Machine-learning estimates, not calculations

| Formula | Method | Remark | Ideal work of separation (W_sep) [J m⁻²] |
|---|---|---|---|
| film of ScPd3(111) on GaAsO4(0001) | ML-predicted r2SCAN+rVV10 | this method failed a lab check: work of separation | 1.98 |
| film of Lu(0001) on ZrRh3(111) | ML-predicted r2SCAN+rVV10 | - | 4.23 |
| film of V5Si3(100) on KBr(100) | ML-predicted r2SCAN+rVV10 | this method failed a lab check: work of separation | 0.8 |
| film of Ni2In3(0001) on Ti(10-10) | ML-predicted r2SCAN+rVV10 | - | 3.34 |
| film of SrRuO3(010) on ZrSe3(101) | ML-predicted r2SCAN+rVV10 | this method failed a lab check: work of separation | 0.98 |
| film of Ga(100) on KF(100) | ML-predicted r2SCAN+rVV10 | this method failed a lab check: work of separation | 0.35 |
| R-3m B6P(10-11) on I-42d CuGaSe2(101) | ML-predicted r2SCAN+rVV10 | - | 1.27 |
| film of monoclinic BiVO4(010) on tetragonal ZrO2(001) | ML-predicted r2SCAN+rVV10 | - | 2.12 |
| film of PbSe(100) on Ba2OTe(001) | ML-predicted r2SCAN+rVV10 | - | 0.46 |
| Fm-3m K2Se(111) on Fdd2 PtF4(010) | ML-predicted r2SCAN+rVV10 | - | 1.8 |
| film of TaMoN(001) on PrB6(111) | ML-predicted r2SCAN+rVV10 | - | 1.48 |
| F-43m SiGe(110) on P21/m HfSe3(001) | ML-predicted r2SCAN+rVV10 | - | 0.48 |
| film of MgF2(100) on Rb2PtCl6(100) | ML-predicted r2SCAN+rVV10 | - | 0.17 |
| film of hexagonal C(0001) on Ge2Sb2Te5(0001) | ML-predicted r2SCAN+rVV10 | this method failed a lab check: work of separation | 0.31 |
| film of SrTiO3(110) on ZnTe(110) | ML-predicted r2SCAN+rVV10 | - | 0.41 |
| film of TbHg(110) on Pd3S(111) | ML-predicted r2SCAN+rVV10 | - | 3.14 |
| film of CuInSe2(110) on ThCl4(101) | ML-predicted r2SCAN+rVV10 | - | 0.35 |
| film of AlPO4(10-10) on AlInN2(010) [wurtzite (10-10)] | ML-predicted r2SCAN+rVV10 | - | 1.21 |
| P21/m Pt6Si5(001) on Pnnm Ti2Se(110) | ML-predicted r2SCAN+rVV10 | - | 3.73 |
| film of ThIr5(11-21) on tetragonal GeO2(101) | ML-predicted r2SCAN+rVV10 | this method failed a lab check: work of separation | 2.42 |
| film of TiAlN2(110) [rock salt (100)] on MgAu(100) | ML-predicted r2SCAN+rVV10 | - | 1.38 |
| P-3m1 Sc2C(0001) on I41/a SrAu2O4(112) | ML-predicted r2SCAN+rVV10 | this method failed a lab check: work of separation | 6.44 |
| film of δ-NbN(100) on YAg(100) | ML-predicted r2SCAN+rVV10 | - | 2.87 |
| film of TiSe2(0001) on ThN(111) | ML-predicted r2SCAN+rVV10 | - | 3.01 |